# A fitted model's guesses for possibly hypothetical materials (not calculations)

We ran ML-r2SCAN+rVV10 with HSE06 band edges on Al(111) on a Pb-ended PbTiO3(100) substrate and found that its E_c − E_F at the interface is 0.82 eV.
We ran ML-r2SCAN+rVV10 with HSE06 band edges on Al(111) on a SrHfO3(001) substrate and found that its E_c − E_F at the interface is 1.36 eV.